Estimated by a model fitted to DFT

HfO2 in P21/c, N migration by the vacancy mechanism, monoclinic, on O's site, paired with a vacancy of O, charge +3 by ML-DFT-r2SCAN => migration barrier 1.87 eV